Estimated by a model fitted to DFT

formula; theory; remark; interfacial work of separation [J/m^2]
hexagonal GaS(0001) on orthorhombic PdSe2(001); surrogate r2SCAN+rVV10; -; 0.3
ε-ZnO2H2(001) on hexagonal AlN(10-10); surrogate r2SCAN+rVV10; -; 2.4
Pnma Co2Si(001) on P4/mmm TaRu(101); surrogate r2SCAN+rVV10; -; 4.5
cubic HfN(100) on monoclinic Sc2Si2O7(010); surrogate r2SCAN+rVV10; this method failed a lab check: work of separation; 1.9
Rh(001)/TeO2(101); surrogate r2SCAN+rVV10; this method failed a lab check: a work of adhesion's change between two substrates; 1.3
L12 ThRh3(111) on rhombohedral B13C2(01-12); surrogate r2SCAN+rVV10; -; 4.4
orthorhombic MoP2(111) on hexagonal V2AlC(0001); surrogate r2SCAN+rVV10; -; 4.5
P63/mmc AuSn(10-11) on Immm Na2PtO2(011); surrogate r2SCAN+rVV10; this method failed a lab check: work of separation; 0.8
rhombohedral CaCO3(10-14) on cubic Mg2Sn(111); surrogate r2SCAN+rVV10; -; 0.9
cubic CaSe(100) on hexagonal BeO(10-10); surrogate r2SCAN+rVV10; -; 1.2
cubic TiNiSn(100) on zinc-blende BeTe(110); surrogate r2SCAN+rVV10; -; 1
F-43m SiGe(110) on Pbcn BiVO4(010); surrogate r2SCAN+rVV10; -; 1.3